Estimates, from a fitted model

# ML-estimated lattice constant c [Å]; ML-estimated volume per atom [Å³]; ML-estimated Debye temperature [K]
P4/nmm MnAgSeF | 9.84 17.4 217
trigonal Cr$_{0.19}$Pt$_{0.81}$Te$_2$ (#164) | 9.56 25 197
P6/mmm GdMn6OGe5 | 8.58 14.6 419
P4/mmm HfCr2Si2C | 6.15 12.6 497
P63/mmc SmCd3As3 | 16.59 25 228
R-3c Ca3ErRhO6 | 11.50 12.7 464
tetragonal Cl$_2$O$_5$Sr$_3$Tm$_2$ (#139) | 21.35 17.9 331
tetragonal AlAs$_2$Sm (#129) | 8.10 22 307
R-3 K4Mo21Te24 | 10.19 26 168
hexagonal Sr$_2$H$_3$BrO$_6$ (#189) | 6.16 12.8 329
P-62m HfPdPb | 6.87 21 239
tetragonal LaSiPd (#129) | 10.43 22 244
hexagonal Gd$_3$ScWO$_9$ (#173) | 7.38 12.9 416
tetragonal CeSi$_4$Os$_9$ (#140) | 7.62 14.7 329
tetragonal Tl$_4$CdCl$_6$ (#128) | 11.00 29 133
tetragonal TbSb$_2$Mn (#129) | 9.35 24 228